ML estimates for materials that may not exist (not calculations):

Calculations on the ZnSe/Ge₀.₂₅Si₀.₇₅ heterojunction, (110) orientation, at the in-plane lattice constant of GaAs with ML-HSE06 with spin–orbit coupling (remark: this method failed a lab check) yield an electron barrier from the first layer into the second of -0.3 eV.
With ML-HSE06 with spin–orbit coupling, we obtain for the In₀.₃₇₅Al₀.₅₆₂₅Ga₀.₀₆₂₅As₀.₂₅Sb₀.₇₅/AlSb heterojunction, (001) orientation, at the in-plane lattice constant of In₀.₉₃₇₅Al₀.₀₆₂₅As (remark: this method failed a lab check) an electron barrier from the first layer into the second of 0.2 eV.
With ML-HSE06 with spin–orbit coupling, we obtain for the Ga₀.₈₇₅In₀.₁₂₅Sb/Ga₀.₃₇₅Al₀.₆₂₅Sb heterojunction, (001) orientation, at the in-plane lattice constant of In₀.₂₅Ga₀.₇₅Sb (remark: this method failed a lab check) an electron barrier from the first layer into the second of 0.6 eV.
With ML-HSE06 with spin–orbit coupling, we obtain for In0.5Al0.125Ga0.375As/Al0.25Ga0.75P0.0625Sb0.9375 on GaSb(001) (remark: this method failed a lab check) an electron barrier from the first layer into the second of 0.9 eV.
Calculations on In0.625Ga0.375As/InAs on InP(001) with ML-HSE06 with spin–orbit coupling (remark: this method failed a lab check) yield an electron barrier from the first layer into the second of -0.1 eV.
Calculations on the Ga₀.₃₁₂₅Al₀.₆₈₇₅N/In₀.₃₇₅Al₀.₆₂₅N heterojunction, (0001) orientation, at the in-plane lattice constant of GaN with ML-HSE06 with spin–orbit coupling (remark: this method failed a lab check) yield an electron barrier from the first layer into the second of -1.2 eV.
Calculations on the GaSb/MgSe heterojunction, (001) orientation, at the in-plane lattice constant of GaSb with ML-HSE06 with spin–orbit coupling (remark: this method failed a lab check) yield an electron barrier from the first layer into the second of 0.3 eV.
Calculations on AlAs/In0.75Al0.25As0.3125P0.6875 on In0.125Ga0.875As(001) with ML-HSE06 with spin–orbit coupling (remark: this method failed a lab check) yield an electron barrier from the first layer into the second of -0.1 eV.
With ML-HSE06 with spin–orbit coupling, we obtain for the In₀.₈₁₂₅Ga₀.₁₈₇₅As₀.₆₈₇₅P₀.₃₁₂₅/AlAs heterojunction, (001) orientation, at the in-plane lattice constant of In₀.₃₁₂₅Ga₀.₆₈₇₅As (remark: this method failed a lab check) an electron barrier from the first layer into the second of 0.6 eV.
Calculations on the Al₀.₁₂₅In₀.₈₇₅P/GaAs heterojunction, (001) orientation, at the in-plane lattice constant of In₀.₃₁₂₅Ga₀.₆₈₇₅As with ML-HSE06 with spin–orbit coupling (remark: this method failed a lab check) yield an electron barrier from the first layer into the second of -0.2 eV.
Calculations on the Ga₀.₀₆₂₅Al₀.₉₃₇₅Sb/GaSb heterojunction, (001) orientation, at the in-plane lattice constant of In₀.₈₇₅Al₀.₁₂₅As with ML-HSE06 with spin–orbit coupling (remark: this method failed a lab check) yield an electron barrier from the first layer into the second of -0.2 eV.
Calculations on the In₀.₁₈₇₅Al₀.₈₁₂₅As₀.₁₈₇₅P₀.₈₁₂₅/Ga₀.₃₁₂₅Al₀.₆₈₇₅As heterojunction, (001) orientation, at the in-plane lattice constant of Al₀.₈₇₅Ga₀.₁₂₅Sb with ML-HSE06 with spin–orbit coupling (remark: this method failed a lab check) yield an electron barrier from the first layer into the second of 0.2 eV.
With ML-HSE06 with spin–orbit coupling, we obtain for the Cd₀.₈₁₂₅Mg₀.₁₈₇₅Se₀.₃₇₅Te₀.₆₂₅/Cd₀.₈₇₅Mg₀.₁₂₅Se₀.₃₇₅Te₀.₆₂₅ heterojunction, (001) orientation, at the in-plane lattice constant of Hg₀.₆₂₅Zn₀.₃₇₅Te (remark: this method failed a lab check) an electron barrier from the first layer into the second of -0.1 eV.
With ML-HSE06 with spin–orbit coupling, we obtain for Zn0.1875Cd0.8125Se/In0.875Ga0.125As on Zn0.375Cd0.625Se(001) (remark: this method failed a lab check) an electron barrier from the first layer into the second of -0.3 eV.
Calculations on the Ga₀.₅In₀.₅P/Mg₀.₄₃₇₅Hg₀.₅₆₂₅S heterojunction, (001) orientation, at the in-plane lattice constant of InP with ML-HSE06 with spin–orbit coupling (remark: this method failed a lab check) yield an electron barrier from the first layer into the second of -0.6 eV.
With ML-HSE06 with spin–orbit coupling, we obtain for the GaAs/In₀.₃₇₅Al₀.₆₂₅As₀.₅P₀.₅ heterojunction, (001) orientation, at the in-plane lattice constant of GaAs₀.₆₈₇₅Sb₀.₃₁₂₅ (remark: this method failed a lab check) an electron barrier from the first layer into the second of 0.4 eV.
Calculations on the Ge₀.₉₃₇₅Si₀.₀₆₂₅/Sn₀.₀₃₁₂₅Ge₀.₉₆₈₇₅ heterojunction, (110) orientation, at the in-plane lattice constant of GaAs with ML-HSE06 with spin–orbit coupling (remark: this method failed a lab check) yield an electron barrier from the first layer into the second of 0.0 eV.
With ML-HSE06 with spin–orbit coupling, we obtain for the Hg₀.₃₁₂₅Mg₀.₆₈₇₅S₀.₅Te₀.₅/GaSb₀.₈₁₂₅As₀.₁₈₇₅ heterojunction, (001) orientation, at the in-plane lattice constant of InP (remark: this method failed a lab check) an electron barrier from the first layer into the second of 0.2 eV.
With ML-HSE06 with spin–orbit coupling, we obtain for the In₀.₄₃₇₅Ga₀.₅₆₂₅As₀.₆₂₅P₀.₃₇₅/ZnTe₀.₃₁₂₅Se₀.₆₈₇₅ heterojunction, (110) orientation, at the in-plane lattice constant of GaAs (remark: this method failed a lab check) an electron barrier from the first layer into the second of 0.3 eV.
Calculations on the Hg₀.₂₅Cd₀.₆₈₇₅Mg₀.₀₆₂₅Te/CdTe₀.₆₈₇₅Se₀.₃₁₂₅ heterojunction, (001) orientation, at the in-plane lattice constant of CdTe with ML-HSE06 with spin–orbit coupling (remark: this method failed a lab check) yield an electron barrier from the first layer into the second of 0.0 eV.
With ML-HSE06 with spin–orbit coupling, we obtain for the Ga₀.₆₂₅Al₀.₃₇₅As/Al₀.₆₈₇₅In₀.₃₁₂₅P heterojunction, (110) orientation, at the in-plane lattice constant of InP (remark: this method failed a lab check) an electron barrier from the first layer into the second of 0.1 eV.
With ML-HSE06 with spin–orbit coupling, we obtain for the Al₀.₆₈₇₅In₀.₃₁₂₅Sb/InSb heterojunction, (110) orientation, at the in-plane lattice constant of InAs (remark: this method failed a lab check) an electron barrier from the first layer into the second of -0.5 eV.
With ML-HSE06 with spin–orbit coupling, we obtain for the GaSb/In₀.₃₁₂₅Al₀.₆₈₇₅As₀.₉₃₇₅Sb₀.₀₆₂₅ heterojunction, (110) orientation, at the in-plane lattice constant of In₀.₉₃₇₅Al₀.₀₆₂₅As (remark: this method failed a lab check) an electron barrier from the first layer into the second of -0.4 eV.
With ML-HSE06 with spin–orbit coupling, we obtain for the Al₀.₁₂₅Ga₀.₈₇₅As₀.₅P₀.₅/In₀.₃₇₅Al₀.₆₂₅As₀.₄₃₇₅P₀.₅₆₂₅ heterojunction, (110) orientation, at the in-plane lattice constant of Al₀.₈₇₅Ga₀.₁₂₅P (remark: this method failed a lab check) an electron barrier from the first layer into the second of -0.5 eV.